{"compound": "triclinic MgGeF4", "space_group": "P-1", "system": "(1-10) slab, from the bulk band edges", "method": "ML-HSE06", "ionization energy [eV]": 7.5}
{"compound": "triclinic RuCuO3F", "space_group": "P-1", "system": "(001) slab, from the bulk band edges", "method": "ML-HSE06", "ionization energy [eV]": 7.9}
{"compound": "tetragonal magnesium germanium diphosphide (MgGeP2)", "space_group": "I-42d", "system": "(110) slab, from the bulk band edges", "method": "ML-HSE06", "ionization energy [eV]": 5.7}
{"compound": "monoclinic yttrium digermanate (Y2Ge2O7)", "space_group": "P2_1/m", "system": "(12-1) slab, from the bulk band edges", "method": "ML-r2SCAN", "ionization energy [eV]": 7.5}
{"compound": "triclinic C4H7N7O4", "space_group": "P-1", "system": "(01-1) slab, from the bulk band edges", "method": "ML-HSE06", "ionization energy [eV]": 7.1}
{"compound": "tetragonal barium indium oxide (Ba2In2O5)", "space_group": "P4/mmm", "system": "(001) slab, from the bulk band edges", "method": "ML-HSE06", "ionization energy [eV]": 4.6}
{"compound": "Rb2As7Cl", "space_group": "P21/m", "system": "(001) surface, from the bulk band edges", "method": "ML-r2SCAN+rVV10", "ionization energy [eV]": 4.3}
{"compound": "monoclinic GaLaBa2Se4", "space_group": "P2/m", "system": "(10-1) slab, from the bulk band edges", "method": "ML-r2SCAN+rVV10", "ionization energy [eV]": 3.6}
{"compound": "CsBiS2", "space_group": "P21/c", "system": "(010) surface, from the bulk band edges", "method": "ML-HSE06", "ionization energy [eV]": 4.9}
{"compound": "hexagonal InMnLa3S7", "space_group": "P6_3", "system": "(10-10) slab, from the bulk band edges", "method": "ML-HSE06", "ionization energy [eV]": 5.8}
{"compound": "orthorhombic Sn2Al2CuP5", "space_group": "P2_12_12", "system": "(001) slab, from the bulk band edges", "method": "ML-HSE06", "ionization energy [eV]": 5.3}
{"compound": "monoclinic MnZnAg2O4", "space_group": "P2/c", "system": "(100) slab, from the bulk band edges", "method": "ML-r2SCAN+U", "ionization energy [eV]": 5.4}
{"compound": "monoclinic CTa2O6", "space_group": "C2/c", "system": "(001) slab, from the bulk band edges", "method": "ML-r2SCAN", "ionization energy [eV]": 7.9}
{"compound": "orthorhombic InAgSeS", "space_group": "I2_12_12_1", "system": "(312) slab, from the bulk band edges", "method": "ML-HSE06", "ionization energy [eV]": 6.2}
{"compound": "NaSeH·4H2O", "space_group": "P21/c", "system": "(010) surface, from the bulk band edges", "method": "ML-HSE06", "ionization energy [eV]": 5.8}
{"compound": "monoclinic ZnCd2CaS4", "space_group": "Pc", "system": "(110) slab, from the bulk band edges", "method": "ML-HSE06", "ionization energy [eV]": 6.5}